Wherever a method is named below, the value is a machine-learned estimate of what it would give, not a calculation or measurement. Some random noise has been added.

Going by ML-estimated HSE06, the complex binding energy (sum of the two neutral formation energies minus that of the neutral pair) for CaF2 containing interstitial Hf and the Pt interstitial as nearest neighbours should be about 3.31 eV.
The ML-estimated HSE06 data give the pairing energy (isolated neutral defects minus neutral pair, positive if bound) for an extra Au atom between lattice sites and Fe at a site normally held by Al in adjacent positions in the AlAs lattice as 0.6 eV.
Estimated binding energy (energy released when two neutral defects form a neutral pair) for a complex of the F-on-As substitution and N occupying one As site at nearest-neighbour separation in BAs (F-43m) (ML-estimated HSE06): 1.5 eV.
Here the binding energy for one H atom in place of a host N atom paired with the Mo-on-Al substitution at nearest-neighbour distance in AlN (remark: all defects neutral) is given by ML-estimated HSE06 as 0.31 eV.
Checked the ML-estimated HSE06 binding energy (separated minus paired, all defects neutral) for the nearest-neighbour pair of a substitutional Te atom and Fe on the Si sublattice in silicon and got 2.4 eV.
